According to ML-r²SCAN+rVV10, without spin-orbit coupling, averaged at 300 K, over all directions, Ho3GaO6 (R-3) has an average effective mass of holes of 3.5 mₑ.

According to ML-r²SCAN+rVV10, CuGeSbSe$_3$ (P2$_1$/m, #11) has a hole effective mass m$_h$* of 0.53 mₑ.

According to ML-r2SCAN, CsRaGa$_2$H$_{10}$ (Fddd, #70) has a hole effective mass m$_h$* of 2.19 mₑ.

At the ML-r²SCAN+U level, CaFe$_2$S$_2$(PS$_4$)$_2$ (I4$_1$/amd, #141) shows a hole effective mass m$_h$* of 6.4 mₑ.

According to ML-r2SCAN, KBiTa2O7 (P4/mmm) has a hole effective mass m$_h$* of 2.03 mₑ.

According to ML-r2SCAN, Mg3HfO5 (Pc) has a hole effective mass m$_h$* of 2.71 mₑ.

At the ML-r2SCAN level, Na$_2$Li$_2$CaCdGe$_2$O$_8$ (Pc, #7) shows a hole effective mass m$_h$* of 7.3 mₑ.

At the ML-r²SCAN+U level, MnO(OB) (P2$_1$/c, #14) shows a hole effective mass m$_h$* of 5.2 mₑ.

According to ML-r2SCAN, Zn2Co3O8 (P63mc) has a hole effective mass m$_h$* of 6.1 mₑ.

At the ML-r2SCAN level, calcium metaplumbate (P2$_1$/m, #11) shows a hole effective mass m$_h$* of 2.79 mₑ.

According to ML-r²SCAN+rVV10, C$_{13}$H$_{18}$N$_2$O (P2$_1$, #4) has a hole effective mass m$_h$* of 9.8 mₑ.

At the ML-r2SCAN level, Mg$_2$ZnO$_2$(SO$_4$) (P$\bar{1}$, #2) shows a hole effective mass m$_h$* of 5.5 mₑ.

At the ML-r²SCAN+U level, Ra$_2$NiTeO$_6$ (R$\bar{3}$m, #166) shows a hole effective mass m$_h$* of 3.6 mₑ.

At the ML-HSE06 with spin-orbit coupling where it matters, averaged at 300 K level, RbBiGeS$_4$ (P2$_1$/c, #14) (carriers: holes) shows an avg. m$_h$* at the HSE06 level of 1.92 mₑ.

According to ML-r²SCAN+rVV10, Sr3H5Br (Cmcm) has a hole effective mass m$_h$* of 0.74 mₑ.

According to ML-r2SCAN, Mg$_2$Ta$_3$InAs$_8$O$_{29}$ (P$\bar{1}$, #2) has a hole effective mass m$_h$* of 10.8 mₑ.

According to ML-r²SCAN+rVV10, MgHg2Te2S (Cmc21) has a hole effective mass m$_h$* of 0.78 mₑ.

According to ML-r²SCAN, without spin-orbit coupling, averaged at 300 K, over all directions, Li$_2$AcMgAlS$_5$ (P3$_1$21, #152) has an average effective mass of holes of 1.43 mₑ.

At the ML-r²SCAN+rVV10 level, Cs$_2$CrFeH$_2$S$_{15}$ (R$\bar{3}$, #148) shows a hole effective mass m$_h$* of 5.2 mₑ.

According to ML-r²SCAN+rVV10, BiSbCl$_2$F$_{16}$ (R3, #146) has a hole effective mass m$_h$* of 41 mₑ.

At the ML-r²SCAN+rVV10 level, Fr5Br2I3 (C2/m) shows a hole effective mass m$_h$* of 4.7 mₑ.

At the ML-r²SCAN+rVV10 level, RbNbOBr4 (C2) shows a hole effective mass m$_h$* of 2.36 mₑ.

According to ML-r²SCAN+rVV10, BaPbV$_2$O$_7$ (P2$_1$/c, #14) has a hole effective mass m$_h$* of 5.5 mₑ.

According to ML-HSE06 with spin-orbit coupling where it matters, averaged at 300 K, over all directions, Rb$_2$Zn$_{10}$In$_5$Ag$_3$S$_{20}$ (P2$_1$/m, #11) (carriers: holes) has an avg. m$_h$* at the HSE06 level of 1.21 mₑ.